Formula, Space group, Functional, ε2^inter(3 eV)
Ba7 Hf1 Ir14 Zn14, P-3m1, ML-DFT-r2SCAN, 12.5